Learned estimates of DFT results for materials that may not exist (not simulated directly).

C<sub>24</sub>H<sub>44</sub>N<sub>2</sub>O<sub>4</sub>(111) surface (Fdd2, #43), from the bulk band edges
functional: ML-HSE06
ionization potential (IP): 5.7 eV

Zn<sub>3</sub>B<sub>2</sub>O<sub>6</sub>(011) surface (Pnnm, #58), from the bulk band edges
functional: ML-HSE06
ionization potential (IP): 7.4 eV